These calculated values have been blurred a little, so none is exact

approximate HSE06 gives Sn replacing a Hf atom next to interstitial H in monoclinic HfO2 an energy lowering upon pairing, Sn_Hf(0) + H_i(-1) → Sn_Hf–H_i(-1) of 0.12 eV. approximate HSE06 predicts that an empty C lattice site paired with the O-on-C substitution at nearest-neighbour distance in 4H-SiC (P63mc) has a defect-pair binding energy for O_C(0) + v_C(-1) → O_C–v_C(-1) of 2.96 eV.